# Neural-network predictions for possibly hypothetical materials (not first-principles results)

1. orthorhombic InSbSi (Imm2): ML-PBEsol+SOC intrinsic resistivity at 300 K 37 uOhm cm
2. tetragonal CaCoNP (P4/nmm): ML-DFT-r2SCAN intrinsic resistivity at 300 K 32 uOhm cm
3. orthorhombic Li₉Sm₂Al₇Pd₂ intermetallic (Cmmm): ML-DFT-r2SCAN intrinsic resistivity at 300 K 27 uOhm cm
4. hexagonal B₇Fe₄Pd₃Rh₉Sb₇ (P6₃/mmc): ML-DFT-r2SCAN intrinsic resistivity at 300 K 64 uOhm cm
5. rhombohedral Mg₂RhCu₃ intermetallic (R3̄m): ML-DFT-r2SCAN intrinsic resistivity at 300 K 10 uOhm cm
6. tetragonal Hf₂CuY₅ intermetallic (P4/mmm): ML-DFT-r2SCAN intrinsic resistivity at 300 K 102 uOhm cm
7. tetragonal Ru₂Ge (ruthenium germanide) (I4/mcm): ML-DFT-r2SCAN intrinsic resistivity at 300 K 47 uOhm cm
8. hexagonal Cr₇Ge₄NiSb (P6₃mc): ML-DFT-r2SCAN intrinsic resistivity at 300 K 124 uOhm cm
9. HfAg2 (I4/mmm): ML-DFT-r2SCAN intrinsic resistivity at 300 K 18 uOhm cm
10. cubic Ag₂Cu₆Ge₃K₄SbSe₁₆ (F4̄3m): ML-DFT-PBEsol intrinsic resistivity at 300 K 119 uOhm cm
11. monoclinic La₇MgRhRu₇Sn₁₆ (C2): ML-DFT-r2SCAN intrinsic resistivity at 300 K 155 uOhm cm
12. tetragonal TiFePt₂ intermetallic (P4/mmm): ML-DFT-r2SCAN intrinsic resistivity at 300 K 12 uOhm cm
13. tetragonal Zr₃In₂Ir₂Au intermetallic (P4/mmm): ML-DFT-r2SCAN intrinsic resistivity at 300 K 37 uOhm cm
14. triclinic Mg₂Bi₄Se₇ (magnesium bismuth selenide) (P1̄): ML-DFT-r2SCAN intrinsic resistivity at 300 K 124 uOhm cm
15. monoclinic BCa₃LuPd (P2): ML-DFT-PBEsol intrinsic resistivity at 300 K 48 uOhm cm
16. tetragonal SrFeSi (strontium iron silicide) (P4/nmm): ML-DFT-PBEsol intrinsic resistivity at 300 K 60 uOhm cm
17. tetragonal Co₉IrNi₉Pt₄Ta (P4/mmm): ML-DFT-r2SCAN intrinsic resistivity at 300 K 14 uOhm cm
18. monoclinic Sc₄ZrC₄ (scandium zirconium carbide) (C2/m): ML-DFT-r2SCAN intrinsic resistivity at 300 K 55 uOhm cm
19. tetragonal MnCo₂Pt₂ intermetallic (P4/m): ML-DFT-r2SCAN intrinsic resistivity at 300 K 13 uOhm cm
20. Cs3Ag (P63/mcm): ML-DFT-r2SCAN intrinsic resistivity at 300 K 40 uOhm cm
21. tetragonal In₂HfIr₂Ag intermetallic (P4/mmm): ML-DFT-PBEsol intrinsic resistivity at 300 K 17 uOhm cm
22. tetragonal Y₂Cu₂In intermetallic (P4/mbm): ML-DFT-r2SCAN intrinsic resistivity at 300 K 43 uOhm cm
23. orthorhombic Ca₃MgIn₄Au₁₀ intermetallic (Imm2): ML-DFT-r2SCAN intrinsic resistivity at 300 K 27 uOhm cm
24. monoclinic NbMnNi₄ intermetallic (C2/m): ML-PBEsol+SOC intrinsic resistivity at 300 K 34 uOhm cm
25. V10Ge3Si3 (Fmm2): ML-DFT-r2SCAN intrinsic resistivity at 300 K 110 uOhm cm
26. monoclinic Ca₂La₅Sn₅ intermetallic (P2/m): ML-PBEsol+SOC intrinsic resistivity at 300 K 160 uOhm cm
27. orthorhombic Ti₂Ta₂VB₆ (titanium tantalum vanadium boride) (Cmmm): ML-DFT-r2SCAN intrinsic resistivity at 300 K 13 uOhm cm
28. tetragonal Sc₅Bi₄O (scandium bismuth oxide) (I4/mmm): ML-PBEsol+SOC intrinsic resistivity at 300 K 77 uOhm cm
29. Y16As12Se3S (P-6m2): ML-DFT-r2SCAN intrinsic resistivity at 300 K 28 uOhm cm
30. Ti3SiC2 (P63/mmc): ML-DFT-r2SCAN intrinsic resistivity at 300 K 18 uOhm cm
31. cubic FeCo₄Al₃ intermetallic (Im3̄m): ML-DFT-r2SCAN intrinsic resistivity at 300 K 8 uOhm cm
32. trigonal B₄C₂Mo₆Zr₃ (P3̄m1): ML-DFT-PBEsol intrinsic resistivity at 300 K 33 uOhm cm